Estimated by a model fitted to DFT

formula; functional; remark; result
TiAl (101) (P4/mmm)/IrF3 (0001) (R-3c) junction; estimated r2SCAN+rVV10; this method failed a lab check: work of separation; work of interfacial separation 4.3 J/m2
Ir (110) (Fm-3m)/Sr3As4 (010) (Fdd2) junction; estimated r2SCAN+rVV10; this method failed a lab check: work of separation; work of interfacial separation 2.7 J/m2
LaGaO3 (110) (Pnma)/SnNb2O6 (100) (C2/c) junction; estimated r2SCAN+rVV10; -; work of interfacial separation 0.8 J/m2
C2/c Ba2ZnO3(010) on R-3m LiRhO2(10-14); estimated r2SCAN+rVV10; -; work of interfacial separation 0.8 J/m2
Co2FeAl (111) (Fm-3m)/Au (111) (Fm-3m) junction; estimated r2SCAN+rVV10; -; work of interfacial separation 3.1 J/m2
WN (10-10) (P-6m2)/ZnO (10-10) (P63mc) junction; estimated r2SCAN+rVV10; this method failed a lab check: work of separation; work of interfacial separation 1.4 J/m2
YNiBi (100) (F-43m)/Ge (100) (Fd-3m) junction; estimated r2SCAN+rVV10; -; work of interfacial separation 1.8 J/m2
ZrS3 (001) (P21/m)/ZnSiN2 (010) (Pna21) junction; estimated r2SCAN+rVV10; -; work of interfacial separation 0.4 J/m2
Fm-3m VN(100) on P63/mmc MnSb(10-10); estimated r2SCAN+rVV10; -; work of interfacial separation 0.8 J/m2
HoAs (100) (Fm-3m)/TiAlN2 (110) (P4/mmm) [rock salt (100)] junction; estimated r2SCAN+rVV10; -; work of interfacial separation 1.5 J/m2
ThO2 (111) (Fm-3m)/Al4CO4 (110) (Cmc21) junction; estimated r2SCAN+rVV10; -; work of interfacial separation 1.3 J/m2
Pt3Si (110) (C2/m)/ZrIr3 (111) (Pm-3m) junction; estimated r2SCAN+rVV10; -; work of interfacial separation 4.7 J/m2
MgAg (100) (Pm-3m)/AlF3 (10-14) (R-3c) junction; estimated r2SCAN+rVV10; this method failed a lab check: work of separation; work of interfacial separation 0.8 J/m2
I-4 ZnGa2S4(100) on P4/nmm SnO(001); estimated r2SCAN+rVV10; -; work of interfacial separation 0.3 J/m2
HfO2 (001) (P42/nmc)/AlP (100) (F-43m) junction; estimated r2SCAN+rVV10; -; work of interfacial separation 1.1 J/m2
Rb2PtC2 (10-10) (P-3m1)/NaMgF3 (010) (Pnma) junction; estimated r2SCAN+rVV10; -; work of interfacial separation 0.3 J/m2
Co2MnGa (100) (Fm-3m)/TlInS2 (0001) (P63/mmc) junction; estimated r2SCAN+rVV10; this method failed a lab check: work of separation; work of interfacial separation 0.9 J/m2
CdTe (111)B (F-43m)/SrMg2N2 (0001) (P-3m1) junction; estimated r2SCAN+rVV10; -; work of interfacial separation 0.8 J/m2
MoC (11-20) (P-6m2)/Nb3Pt (110) (Pm-3n) junction; estimated r2SCAN+rVV10; -; work of interfacial separation 4.7 J/m2
NbGe2 (10-11) (P6222)/BN (100) (F-43m) junction; estimated r2SCAN+rVV10; this method failed a lab check: work of separation; work of interfacial separation 2.5 J/m2
TiN(001) on NbN(110) (rock salt structure); estimated r2SCAN+rVV10; this method has passed no lab check, and failed one on pairs that react; work of separation (WoS) 2.6 J/m2
MoO2 (100) (P42/mnm)/AgYTe2 (101) (P-421m) junction; estimated r2SCAN+rVV10; this method failed a lab check: work of separation; work of interfacial separation 1.1 J/m2
Ir (100) (Fm-3m)/Na3Sb (10-10) (P63/mmc) junction; estimated r2SCAN+rVV10; this method failed a lab check: work of separation; work of interfacial separation 1.8 J/m2
Os (0001)–WSi2 (110) interface; estimated r2SCAN+rVV10; this method has passed no lab check, and failed one on pairs that react; work of separation (WoS) 4.9 J/m2